At the ML-DFT (r2SCAN) level, Co4CuBi3Pd8 (R-3m, no. 166) shows a density ρ of 11.5 g/cm3.